# Surrogate-model predictions (not calculations)

| compound | space group | functional | elastic constant C12 [GPa] |
|---|---|---|---|
| YMnAgAu6 | P-3m1 | ML-r²SCAN | 109 |
| La4GeOSe6 | P63mc | ML-r²SCAN | 43 |
| YAl9Fe2Cu3Rh3 | P4/mmm | ML-r²SCAN | 75 |
| Ta5PtZn2 | P-4m2 | ML-r²SCAN | 117 |
| Li5Rh2 | R-3m | ML-r²SCAN | 35 |
| Ag2HgGeS4 | Pc | ML-r²SCAN | 47 |
| ZnAlSi2As4 | Fmm2 | ML-r²SCAN | 41 |
| YMgCo6F16 | P-1 | ML-r²SCAN+U | 60 |
| Y3AgMo3S2 | P-62m | ML-r²SCAN | 80 |
| Ca2PtC2 | P4/mnc | ML-r²SCAN | 45 |
| HoGe2In | P63/mmc | ML-r²SCAN | 59 |
| HoTi2Zn4 | I4/mmm | ML-r²SCAN | 83 |
| HfVSnC | P3m1 | ML-r²SCAN | 78 |
| Ag2ZnGeTe4 | I-4 | ML-r²SCAN+rVV10 and r²SCAN | 42 |
| La8Co2Ir | C2/m | ML-r²SCAN | 20 |
| Rh2ZnIn2 | P4/mbm | ML-r²SCAN | 123 |